formula & method & remark & electron barrier [eV] \\
\hline
VPd$_3$ contact to Si(111) & ML-r²SCAN with HSE06 band edges & this method failed a lab check & 0.64 \\
Ti$_3$Sb contact to ZnS(001) & ML-r²SCAN with HSE06 band edges & this method failed a lab check & 1.02 \\